# Surrogate-model predictions for real and hypothetical materials

the rock-salt LiF (100)/orthorhombic TlI (010) interface was studied in ML-r2SCAN+rVV10 with HSE06 band edges, where its valence band offset E_v(LiF) − E_v(TlI) equals -4.4 eV.

the rhombohedral KTbS2 (10-14)/rhombohedral Sb2Te3 (0001) interface was studied in ML-r2SCAN+rVV10 with HSE06 band edges (remark: 4f levels left out), where its valence band offset E_v(KTbS2) − E_v(Sb2Te3) equals -0.7 eV.

the rhombohedral PrAlO3 (01-12)/stannite Cu2CdSnTe4 (001) interface was studied in ML-r2SCAN+rVV10 with HSE06 band edges (remark: 4f levels left out), where its valence band offset E_v(PrAlO3) − E_v(Cu2CdSnTe4) equals -2.2 eV.

the cubic SrO (100)/cubic Ar (100) interface was studied in ML-r2SCAN+rVV10 with HSE06 band edges, where its valence band offset E_v(SrO) − E_v(Ar) equals 6.1 eV.